Throughout this document, values are a machine-learned model's estimates of what the named functional would produce, not calculations or measurements. Some random noise has been added.

The short answer is that the ML-estimated HSE06 pair dissociation energy (energy needed to split the neutral pair into isolated neutral defects) for a pair of adjacent defects in SiGe (F-43m) comprising a single Si vacancy and Pt on the Ge sublattice is 2.1 eV.
Applied to Ge occupying one Si site at the buried interface of Pt-covered Si(110) (remark: an idealized interface), ML-estimated r2SCAN gives the segregation energy (best interface site versus semiconductor bulk, negative values favour pile-up) as -0.08 eV.
Turning to Cr at an interstitial site and substitutional P on the N site on neighbouring sites in bulk hexagonal BN, the ML-estimated HSE06 pair stabilization energy (energy saved by combining two neutral defects into a neutral complex) amounts to 0.42 eV.
The minimum segregation energy (interface minus semiconductor interior, at the most favourable site) that ML-estimated r2SCAN assigns to the Pt interstitial at the amorphous SiO2/Ge(001) interface (remark: an idealized interface; a learned potential made the glass) is -1.1 eV.
The ML-estimated r2SCAN data give the relaxed work of separation for W(110) on N-ended TaN(11-21) (ε-TaN structure) with B at an areal density of 5.0 nm^-2 between them (remark: not checked against measurements) as 3.31 J/m².
Method: ML-estimated r2SCAN; property: dopant segregation energy (best interface site relative to the semiconductor interior, negative if the interface is preferred); structure: W at an interstitial site at the Si(110) face beneath a layer of V3Ge (remark: an idealized interface); value: -2.8 eV.
The entry for Sb occupying one Si site at the interface of SiGe(001) with an overlayer of Sr (remark: an idealized interface) records the ML-estimated r2SCAN interface segregation energy (lowest-energy interface site minus semiconductor bulk site) as -2.8 eV.
The ML-estimated HSE06 neutral-state binding energy for Al on the Si sublattice next to the B_i defect in SiGe is about 1.6 eV.
The ML-estimated HSE06 value of the defect-defect binding energy for Nb at a site normally held by Si and Ru on the Si sublattice in adjacent positions in the silicon lattice (remark: all defects neutral) is 2.1 eV.
With ML-estimated r2SCAN, the relaxed work of separation (impurity left on the energetically preferred surface) for a layer of W(110) on a substrate of LaAlO3(11-20) (rhombohedral perovskite structure) with 13.6 atoms/nm² of P sandwiched between them (remark: not checked against measurements) is about 0.0 J/m2.
For a system consisting of the Pt(111)/orthorhombic perovskite-type LaInO3(001) junction incorporating 9.2 atoms of S per square nanometre (remark: this method failed a lab check: a work of adhesion's change between two substrates), the ML-estimated r2SCAN+rVV10 relaxed work of separation (impurity left on the energetically preferred surface) is 0.63 J/m2.
For one Mg atom in place of a host Si atom and the Na_i defect on neighbouring sites in silicon, ML-estimated HSE06 gives the complex binding energy (sum of the two neutral formation energies minus that of the neutral pair) as 1.9 eV.
For the dopant segregation energy for the As_Ge substitutional defect at the interface of Gd3Si5 on Ge(001) (remark: an idealized interface), the ML-estimated r2SCAN value is -1.7 eV.
